1. Cu4Pd4Si3 (P1): ML-DFT (r2SCAN) resistivity–mean free path product (ρλ) 18 ×10⁻¹⁶ Ω m²